Learned estimates of DFT results for materials that may not exist:

Within ML-r2SCAN+rVV10, trigonal SSc₂ (P3̄m1, #164) is found to have an interband ε2 (1.5 eV) of 15.
Within ML-r²SCAN, orthorhombic Al₂Co₃Ni₄Sc₅Zr₁₀ (Pbam, #55) is found to have a cohesive energy of 5.2 eV/atom.